Output of a DFT surrogate for real and hypothetical materials:

Calculations on C₁₈H₁₇IO₃ [P2₁] with ML-r²SCAN+rVV10 yield an effective mass (holes) of 10 m_0.